In place of calculations or measurements, all entries below give a machine-learned model's estimate of what the named method would yield. Some random noise has been added.

Surrogate HSE06 hybrid DFT predicts the pairing energy for neutral pair from neutral constituents (positive means attraction) for the F(Si)-Sc(Si) associate in zinc-blende SiGe (compositionally ordered alloy) to be 2.0 eV.
Checked the surrogate HSE06 hybrid DFT binding energy (positive if they attract) (between neutral defects) for Ba on Si's site next to interstitial N in zinc-blende SiGe (F-43m, an ordered alloy) and got 1.9 eV.
Density functional theory with surrogate HSE06 hybrid DFT puts the E$_{bind}$ for neutral pair from neutral constituents (positive if bound) for the (Y$_{Ge}$–Sr$_{Ge}$) defect complex in diamond-cubic Ge (Fd$\bar{3}$m) at 2.39 eV.
Within the surrogate r2SCAN meta-GGA approximation, the work of adhesion (energy per area to part the interface into relaxed surfaces, leaving the impurity where the energy is lower) for an overlayer of Ni(111) on ZnAl₂O₄(001) (spinel structure) with S impurities at 8.5e14 cm⁻² at the buried interface (remark: not checked against measurements) takes the value about 0.28 J/m².
